# Estimates from a network trained on simulations for real and hypothetical materials (not simulated directly)

ML-DFT-r2SCAN run on LuYO3 (P63/mmc), (11-20) surface, from the bulk band edges finished: E_vac − E_VBM = 5.14 eV
ML-DFT-HSE06 run on BaCu(OH)4·H2O (100) (P2/c), from the bulk band edges finished: E_vac − E_VBM = 5.70 eV
ML-DFT-HSE06 run on TmInO3 (Pnma), (001) surface, from the bulk band edges (remark: 4f levels left out) finished: E_vac − E_VBM = 6.43 eV
ML-DFT-r2SCAN run on barium germanate (111) (P21/c), from the bulk band edges finished: E_vac − E_VBM = 6.36 eV
ML-r²SCAN+U run on Mn3O24P6Sb2V (3-2-12) (R3), from the bulk band edges finished: E_vac − E_VBM = 7.09 eV
ML-r²SCAN+rVV10 run on Ca3PSb (001) (Pnma), from the bulk band edges finished: E_vac − E_VBM = 2.90 eV
ML-DFT-HSE06 run on Cu3B7O13Br (F-43c), (311) surface, from the bulk band edges finished: E_vac − E_VBM = 8.15 eV
ML-r²SCAN+U run on SrGe2O5 (P212121), (001) surface, from the bulk band edges finished: E_vac − E_VBM = 6.17 eV
ML-DFT-HSE06 run on AgSc5S8 (F-43m), (211) surface, from the bulk band edges finished: E_vac − E_VBM = 6.43 eV
ML-DFT-HSE06 run on GeI8Pb3 (0001) (R-3m), from the bulk band edges finished: E_vac − E_VBM = 6.38 eV
ML-r²SCAN+U run on FrMgFeF6 (francium magnesium iron fluoride) (Imma), (001) slab, from the bulk band edges finished: E_vac − E_VBM = 7.63 eV
ML-DFT-HSE06 run on CaHf2O5 (calcium hafnium oxide) (C2/c), (001) slab, from the bulk band edges finished: E_vac − E_VBM = 7.03 eV
ML-DFT-r2SCAN run on O14Rh2SrV4 (1-10) (P-1), from the bulk band edges finished: E_vac − E_VBM = 6.49 eV
ML-r²SCAN+U run on MnO4SiSr (110) (Cmcm), from the bulk band edges finished: E_vac − E_VBM = 3.77 eV
ML-DFT-HSE06 run on MgNiZrO4 (magnesium nickel zirconium oxide) (I-42m), (001) slab, from the bulk band edges finished: E_vac − E_VBM = 6.60 eV
ML-DFT-HSE06 run on Ge3PbS4Se4 (010) (P-1), from the bulk band edges finished: E_vac − E_VBM = 6.26 eV
ML-DFT-HSE06 run on Ra4Ga4SnSe12 (radium gallium tin selenide) (P-421c), (100) slab, from the bulk band edges finished: E_vac − E_VBM = 5.68 eV
ML-DFT-r2SCAN run on aluminum orthoborate (10-11) (R-3c), from the bulk band edges finished: E_vac − E_VBM = 8.94 eV
ML-DFT-HSE06 run on CrTiTaO6 (chromium titanium tantalum oxide) (P-31c), (0001) slab, from the bulk band edges finished: E_vac − E_VBM = 8.06 eV
ML-r²SCAN+U run on CaO5RuSi (11-22) (P-3), from the bulk band edges finished: E_vac − E_VBM = 5.71 eV
ML-r²SCAN+U+rVV10 run on C2H7FeO8V (P21/c), (101) surface, from the bulk band edges finished: E_vac − E_VBM = 5.36 eV
ML-DFT-HSE06 run on AgBiFe2O6Rb2 (001) (P21/c), from the bulk band edges finished: E_vac − E_VBM = 4.27 eV
ML-r²SCAN+rVV10 run on C11H11CdN3O8 (010) (P-1), from the bulk band edges finished: E_vac − E_VBM = 6.40 eV
ML-r²SCAN+U run on Ba3Fe2O6 (I4/mmm), (101) surface, from the bulk band edges finished: E_vac − E_VBM = 4.31 eV
ML-DFT-r2SCAN run on O8P2SiSr (100) (C2/m), from the bulk band edges finished: E_vac − E_VBM = 9.67 eV
ML-DFT-HSE06 run on beryllium sulfide (10-10) (P63mc), from the bulk band edges finished: E_vac − E_VBM = 7.03 eV
ML-r²SCAN+U run on Ni2MgMnO6 (nickel magnesium manganese oxide) (C2/m), (31-1) slab, from the bulk band edges finished: E_vac − E_VBM = 6.52 eV
ML-DFT-HSE06 run on LaGaSe2 (lanthanum gallium selenide) (Pmc21), (001) slab, from the bulk band edges finished: E_vac − E_VBM = 4.83 eV
ML-DFT-HSE06 run on calcium molybdate (101) (I41/amd), from the bulk band edges finished: E_vac − E_VBM = 7.36 eV
ML-DFT-HSE06 run on copper niobium sulfide (111) (P-43m), from the bulk band edges finished: E_vac − E_VBM = 5.84 eV
ML-DFT-HSE06 run on BaCa2V2O8 (barium calcium vanadium oxide) (R-3), (0001) slab, from the bulk band edges finished: E_vac − E_VBM = 6.26 eV
ML-r²SCAN+U run on O12PoY6 (10-11) (R-3), from the bulk band edges finished: E_vac − E_VBM = 6.39 eV